Estimates for ideal, clean interfaces

[ML-estimated r2SCAN+rVV10] P6/mmm MgB2(10-10) on Im-3m Ta(110): W_sep = 5.72 J m-2
[ML-estimated r2SCAN+rVV10] hexagonal KSnAs(10-10) covered by cubic ErAs(100) (remark: this method failed a lab check: work of separation): W_sep = 0.74 J m-2
[ML-estimated r2SCAN+rVV10] cubic Yb(100) covered by cubic Ir(111): W_sep = 3.4 J m-2
[ML-estimated r2SCAN+rVV10] cubic Bi₂Ir₂O₇(100) covered by cubic HfW₂(100): W_sep = 5.85 J m-2
[ML-estimated r2SCAN+rVV10] hexagonal Ni₃N(11-21) covered by cubic Pb(111): W_sep = 2.25 J m-2
[ML-estimated r2SCAN+rVV10] orthorhombic RuAl₂(001) covered by cubic Li₂S(110): W_sep = 0.95 J m-2
[ML-estimated r2SCAN+rVV10] hexagonal CdS(0001)A covered by cubic Pt(100) (remark: this method failed a lab check: work of separation): W_sep = 2.14 J m-2
[ML-estimated r2SCAN+rVV10] rhombohedral BaNiF₆(10-10) covered by orthorhombic Cd₂GeAs₄(001): W_sep = 0.87 J m-2